Values estimated by a neural network (not first-principles results)

* BaSrCu₂S₃ (I4mm, no. 107), Sr-on-Cu antisite defect: ML-DD-RSH-CAM (remark: further charges may be stable) (+/0) defect level above the top of the valence band 2.6 eV
* ZnWO₃F₂ (Cmcm, no. 63), Li-on-Zn substitution: ML-r²SCAN with HSE06 band edges (remark: further charges may be stable) (+/0) defect level above the top of the valence band 0.9 eV
* CsZnScS3 (Cmcm), interstitial Sc: ML-HSE06 (remark: further charges may be stable) (+/0) defect level above the top of the valence band 2.9 eV
* CaAl₂Ti₂O₈ (P1̄, no. 2), Al-on-Ca antisite defect: ML-r²SCAN with HSE06 band edges (remark: further charges may be stable) (+/0) defect level above the top of the valence band 4.3 eV
* Sc₂WO₆ (P4₂/mnm, no. 136), Zr-on-Sc substitution: ML-HSE06 (remark: further charges may be stable) (+/0) defect level above the top of the valence band 3.2 eV
* Ag₂Cr₂O₇ (P1̄, no. 2), O interstitial: ML-r²SCAN with HSE06 band edges (remark: further charges may be stable) (+/0) defect level above the top of the valence band 0.8 eV
* AgCd₂AlTe₄ (I4̄2m, no. 121), Si-on-Al substitution: ML-HSE06 (remark: further charges may be stable) (+/0) defect level above the top of the valence band 1.6 eV
* CdSnAsP (I2₁2₁2₁, no. 24), In-on-Cd substitution: ML-r²SCAN+rVV10 with HSE06 band edges (remark: further charges may be stable) (+/0) defect level above the top of the valence band 0.7 eV